{"formula": "amorphous Si13Te87", "xc": "ML-r2SCAN+D3", "remark": "a learned potential made the glass", "energy of formation per atom [eV atom⁻¹]": 0.08}
{"formula": "amorphous Sb17Al14As13Se56", "xc": "ML-r2SCAN+D3", "remark": "a learned potential made the glass", "energy of formation per atom [eV atom⁻¹]": -0.36}